amorphous Si40B60 at 2.424 g/cm³
functional: ML-r2SCAN+rVV10
remark: a learned potential made the glass
E_form: 0.31 eV/atom

I-42d SiO2(001) on I41/a CaZnF4(001)
functional: ML-r2SCAN+rVV10 with HSE06 band edges
valence band offset of the film with respect to the substrate: 0.56 eV